## Sc2ThWO8 (I-4)
ML-DFT (r2SCAN) results
optical dielectric constant calculated with r2SCAN: 4.9

## K3ScF6 (C2/m)
ML-hybrid DFT (HSE06) results
high-frequency dielectric constant ε∞: 1.9

## SrCdGd2O5 (C2/c)
ML-r²SCANh results
high-frequency dielectric constant ε∞: 4.1

## BiCrAsO6 (C2)
ML-hybrid DFT (HSE06) results
high-frequency dielectric constant ε∞: 5.6

## Y2CdSe4 (Fd-3m)
ML-DFT (r2SCAN) results
optical dielectric constant calculated with r2SCAN: 6.5

## Nb2S2(Se2S5)(SeS3)2 (Pc)
ML-DFT (r2SCAN) results
optical dielectric constant calculated with r2SCAN: 5.7

## CaRuO3(O2) (C2/m)
ML-hybrid DFT (HSE06) results
high-frequency dielectric constant ε∞: 4.3

## LiYZrAsNO (R3m)
ML-DFT (r2SCAN) results
high-frequency dielectric constant ε∞: 10